Task: estimate the ML-r2SCAN+rVV10 result for a neutral missing Se atom (v_Se) in rhombohedral KAcSe₂ (R3̄m) (Se-rich growth conditions).
Answer: formation energy 5.17 eV

Task: estimate the ML-DFT-r2SCAN result for a neutral missing Sc atom (v_Sc) in tetragonal ScNbN₂ (P4/mmm) (Sc-rich growth conditions).
Answer: formation energy 3.42 eV

Q: What does ML-r2SCAN+U give for a neutral missing O atom (v_O) in trigonal FeAs₂O₆ (P3̄1m) (O-rich growth conditions)?
A: The formation energy is 4.00 eV.

Q: What does ML-DFT-r2SCAN give for a neutral missing vanadium atom (Va_V) in tetragonal Ca₃LaV₃O₁₀ (P4/mmm) (V-rich growth conditions)?
A: The formation energy is 3.61 eV.

Task: estimate the ML-DFT-r2SCAN result for a neutral missing Mo atom (v_Mo) in monoclinic Mo₂Sb₃ (C2/m) (Mo-rich growth conditions).
Answer: formation energy 1.28 eV

Q: What does ML-DFT-r2SCAN give for a neutral missing Sc atom (v_Sc) in orthorhombic Sc₂InN₂ (Pmm2) (Sc-rich growth conditions)?
A: The formation energy is 5.81 eV.

Task: estimate the ML-DFT-r2SCAN result for a neutral F vacancy in Ca2AsF (Immm) (F-rich).
Answer: formation energy 6.50 eV

Q: What does ML-DFT-r2SCAN give for a neutral C vacancy in Ta4C3 (R3m) (C-rich)?
A: The formation energy is 1.47 eV.